Machine-learning estimates for materials that may not exist (not first-principles results)

formula & symmetry & functional & plasma frequency [eV] \\
\hline
Ti4B2N & P21/m & ML-r2SCAN meta-GGA & 2.9 \\
P$_{5}$PdScSr$_{10}$ & P4mm & ML-r2SCAN meta-GGA & 1.0 \\
BaCaAl4 & P-3m1 & ML-r2SCAN meta-GGA & 3.8 \\
GaRu$_{2}$Sc & P4/mmm & ML-r2SCAN meta-GGA & 6.2 \\